Machine-learning estimates, not calculations

Task: estimate the surrogate r2SCAN+rVV10 result for Cmcm TiSi2(010) on Fm-3m AcH2(111).
Answer: work of separation 2.1 J/m²

Task: estimate the surrogate r2SCAN+rVV10 result for Y(0001) on a wurtzite-type GaN(11−20) substrate (remark: this method failed its lab check).
Answer: work of separation 2.9 J/m²